Surrogate-model predictions (not first-principles results).

[ML-DFT (r2SCAN)] CuIr3Y2 (R-3m), (0001)-oriented surface: surface energy σ = 1.86 J m-2
[ML-DFT-LDA] Mn2ReV3 (R-3m), (01-15)-oriented surface: workfunction = 4.58 eV